RbY(GaH4)4 (I4_1/a) / ML-r2SCAN with spin–orbit coupling / conduction-band spin splitting 0 meV
Rb2MgZn2S4 (C2/m) / ML-r2SCAN with spin–orbit coupling / conduction-band spin splitting 0 meV
Ba5As2S2 (C2/m) / ML-r2SCAN with spin–orbit coupling / conduction-band spin splitting 0 meV
Rb2Mg2TeS2 (C2/m) / ML-r2SCAN with spin–orbit coupling / conduction-band spin splitting 0 meV